Estimates for ideal, clean interfaces

crystal & functional & remark & result \\
\hline
In(101) in contact with SnO2-terminated BaSnO$_{3}$(001) & estimated r2SCAN+rVV10 & this method failed a lab check: a work of adhesion's change between two substrates & work of interfacial separation per unit area 1.15 J/m² \\
orthorhombic Pd$_{2}$B(010) covered by orthorhombic Pt$_{2}$Ge$_{3}$(100) & estimated r2SCAN+rVV10 & - & interface separation energy 2.62 J/m² \\